Learned estimates of DFT results (not first-principles results):

Crystal & Symmetry & Case & Functional & Remark & Result \\
\hline
AgIn2AsS2 & I-4m2 & Sn on In's site, in the growth that favours it most & ML-r²SCAN+rVV10 with HSE06 band edges & further charges may be stable & defect formation enthalpy with the Fermi energy at midgap 0.16 eV \\
As₁₆FeSn₁₅O₅₆ & P1̄, #2 & - & ML-HSE06 & - & estimated electronic band gap 1.63 eV \\